According to ML-r²SCAN+rVV10, amorphous N60Sr37Sc3 oxide (remark: a learned potential made the glass) has a mass density of 3.95 g cm⁻³. According to ML-r2SCAN, melt-quenched amorphous Al2O3-HfO2-La2O3 (molar ratio 69.8:27.6:2.6) (remark: a learned potential made the glass) has a total dielectric constant (electronic + ionic) of 10.8. According to an ML model of a dielectric-dependent hybrid + SOC, YSc0.25In0.75O3/KTaO3 on KNbO3(001) (remark: this method failed a lab check) has a valence-band offset (YSc0.25In0.75O3 minus KTaO3) of 0.07 eV. According to ML-r2SCAN, a (10-12) slab of trigonal P3Pt8Rh4C4N3 (P-3m1, trigonal) has a surface energy per unit area of 1.44 J m-2. At the ML-r²SCAN on a learned potential's paths level, N migration by the vacancy mechanism in AuAl7N8 (Cm) (charge: -3, path: the easiest) shows a diffusion barrier of 2.24 eV. According to ML-r²SCAN+rVV10 on a learned potential's paths, Br_i diffusion in monoclinic Al2SeSBr2 (Cm, monoclinic) (ion charge: -1, path: the easiest) has a diffusion barrier of 0.37 eV. According to ML-HSE06, orthorhombic Pr2ZrSe5 (Pnma, orthorhombic) (remark: 4f levels left out) has an estimated E_g of 1.41 eV. At the ML-HSE06 level, a N dopant on an O site (NO) in orthorhombic ordered Ba0.25Sr0.75O (Cmmm, orthorhombic) (remark: further charges may be stable) shows a (0/−) thermodynamic transition level above the valence band edge of 2.36 eV.